Approximate values from a learned model for materials that may not exist (not calculations)

Within ML-r2SCAN, amorphous TiZrBa (atomic ratio Ti:Zr:Ba = 74:17:9) (remark: a learned potential made the glass) is found to have an average coordination number Z of 11.8.

amorphous InSiSb (atomic ratio In:Si:Sb = 32:6:62) was studied in ML-r2SCAN+rVV10 (remark: a learned potential made the glass), where its average coordination number Z equals 4.2.

Within ML-r2SCAN+rVV10, amorphous Sb36W10Te54 (remark: a learned potential made the glass) is found to have an average coordination number Z of 3.2.

amorphous InSeS (atomic ratio In:Se:S = 22:29:49) was studied in ML-r2SCAN+rVV10 (remark: a learned potential made the glass), where its average coordination number Z equals 3.0.

Within ML-r2SCAN+rVV10, amorphous SnCaGeSe (atomic ratio Sn:Ca:Ge:Se = 11:7:67:15) (remark: a learned potential made the glass) is found to have an average coordination number Z of 4.0.

Within ML-r2SCAN, amorphous WIrCo (atomic ratio W:Ir:Co = 68:22:10) (remark: a learned potential made the glass) is found to have an average coordination number Z of 12.5.

amorphous C83H11B6 at 2.943 g/cm³ was studied in ML-r2SCAN+rVV10 (remark: a learned potential made the glass; the potential biases the coordination), where its average coordination number Z equals 3.7.

Within ML-r2SCAN+rVV10, amorphous GeTeSeS (atomic ratio Ge:Te:Se:S = 5:43:3:49) (remark: a learned potential made the glass) is found to have an average coordination number Z of 2.2.

Within ML-r2SCAN, amorphous HfLaB (atomic ratio Hf:La:B = 52:8:40) (remark: a learned potential made the glass) is found to have an average coordination number Z of 10.9.

Within ML-r2SCAN+rVV10, amorphous GeAsSe (atomic ratio Ge:As:Se = 60:9:31) (remark: a learned potential made the glass) is found to have an average coordination number Z of 3.3.

Within ML-r2SCAN+rVV10, amorphous GeAsSe (atomic ratio Ge:As:Se = 55:17:28) (remark: a learned potential made the glass) is found to have an average coordination number Z of 3.3.

Within ML-r2SCAN+rVV10, amorphous SbTeS (atomic ratio Sb:Te:S = 41:33:26) (remark: a learned potential made the glass) is found to have an average coordination number Z of 2.6.

Within ML-r2SCAN, amorphous MnSiB (atomic ratio Mn:Si:B = 13:64:23) (remark: a learned potential made the glass) is found to have an average coordination number Z of 7.7.

Within ML-r2SCAN+rVV10, amorphous GaGeSi (atomic ratio Ga:Ge:Si = 44:29:27) (remark: a learned potential made the glass) is found to have an average coordination number Z of 5.3.

amorphous SiC17.6N1.4 (mass density 2.710 g cm⁻³) was studied in ML-r2SCAN+rVV10 (remark: a learned potential made the glass; the potential biases the coordination), where its average coordination number Z equals 3.3.

amorphous GaSbTe (atomic ratio Ga:Sb:Te = 17:50:33) was studied in ML-r2SCAN+rVV10 (remark: a learned potential made the glass), where its average coordination number Z equals 3.1.